Surrogate-model predictions (not calculations)

Task: estimate the ML-DFT (r2SCAN) result for a neutral sulfur monovacancy (V_S) in Fe7Sb2Rh14S31 in P1 (S-rich).
Answer: unrelaxed formation energy 2.86 eV

Task: estimate the ML-DFT (r2SCAN) result for a neutral platinum monovacancy (V_Pt) in PdPtTe3 in R-3m (Pt-rich).
Answer: unrelaxed formation energy 2.44 eV

Q: What does ML-DFT (r2SCAN) give for a neutral Pt vacancy in La2Ge6PdPt in R-3 (Pt-rich)?
A: The unrelaxed formation energy is 3.30 eV.

Q: What does ML-DFT (r2SCAN) give for a neutral tungsten monovacancy (V_W) in NiW in Fd-3m (W-rich)?
A: The unrelaxed formation energy is 2.64 eV.

Q: What does ML-DFT (r2SCAN) give for a neutral Al vacancy in Pt2Al in Pnma (Al-rich)?
A: The unrelaxed formation energy is 3.37 eV.

Q: What does ML-r2SCAN+rVV10 give for a neutral copper monovacancy (V_Cu) in Cu2ZnSiS4 in I-42m (Cu-rich)?
A: The unrelaxed formation energy is 0.75 eV.

Task: estimate the ML-DFT (r2SCAN) result for a neutral phosphorus monovacancy (V_P) in Sc4HfP5 in Immm (P-rich).
Answer: unrelaxed formation energy 3.65 eV

Q: What does ML-DFT (r2SCAN) give for a neutral barium monovacancy (V_Ba) in BaAg2Sc2 in I4/mmm (Ba-rich)?
A: The unrelaxed formation energy is 2.42 eV.

Q: What does ML-r2SCAN+rVV10 give for a neutral zinc monovacancy (V_Zn) in HgZn3Te4 in P-43m (Zn-rich)?
A: The unrelaxed formation energy is 2.58 eV.

Task: estimate the ML-DFT (r2SCAN) result for a neutral sulfur monovacancy (V_S) in Gd2O2S in Pnnm (S-rich).
Answer: unrelaxed formation energy 5.11 eV

Task: estimate the ML-DFT (r2SCAN) result for a neutral tantalum monovacancy (V_Ta) in Ta3Si in Pm-3n (Ta-rich).
Answer: unrelaxed formation energy 2.57 eV

Q: What does ML-DFT (r2SCAN) give for a neutral Mg vacancy in Si4MgGa5 in P4/mmm (Mg-rich)?
A: The unrelaxed formation energy is 0.67 eV.

Q: What does ML-DFT (r2SCAN) give for a neutral zinc monovacancy (V_Zn) in YNi4Zn2 in Pnnm (Zn-rich)?
A: The unrelaxed formation energy is 2.02 eV.

Task: estimate the ML-DFT (r2SCAN) result for a neutral arsenic monovacancy (V_As) in Y2CuAgAs2P2 in Amm2 (As-rich).
Answer: unrelaxed formation energy 1.23 eV

Q: What does ML-DFT (r2SCAN) give for a neutral boron monovacancy (V_B) in PtB2 in Pnnm (B-rich)?
A: The unrelaxed formation energy is 0.72 eV.

Task: estimate the ML-DFT (r2SCAN) result for a neutral Cr vacancy in CrMnSi in Pnma (Cr-rich).
Answer: unrelaxed formation energy 1.59 eV

Task: estimate the ML-DFT (r2SCAN) result for a neutral nickel monovacancy (V_Ni) in Cu4NiSi2S7 in P1 (Ni-rich).
Answer: unrelaxed formation energy 1.43 eV

Q: What does ML-DFT (r2SCAN) give for a neutral aluminum monovacancy (V_Al) in YAl2 in I4/mmm (Al-rich)?
A: The unrelaxed formation energy is 1.59 eV.

Task: estimate the ML-DFT (r2SCAN) result for a neutral zinc monovacancy (V_Zn) in CaZn2As2 in I4/mmm (Zn-rich).
Answer: unrelaxed formation energy 1.06 eV

Task: estimate the ML-r2SCAN+rVV10 result for a neutral P vacancy in CaP in P-62m (P-rich).
Answer: unrelaxed formation energy 2.55 eV

Q: What does ML-r2SCAN+rVV10 give for a neutral mercury monovacancy (V_Hg) in Cu2HgGeS4 in I-42m (Hg-rich)?
A: The unrelaxed formation energy is 1.27 eV.

Q: What does ML-DFT (r2SCAN) give for a neutral magnesium monovacancy (V_Mg) in Y2MgCu2 in Cmmm (Mg-rich)?
A: The unrelaxed formation energy is 1.55 eV.

Task: estimate the ML-DFT (r2SCAN) result for a neutral gold monovacancy (V_Au) in La2Au2Ge in C2/c (Au-rich).
Answer: unrelaxed formation energy 1.60 eV

Task: estimate the ML-r2SCAN+rVV10 result for a neutral antimony monovacancy (V_Sb) in InAlSb2 in I-42d (Sb-rich).
Answer: unrelaxed formation energy 3.92 eV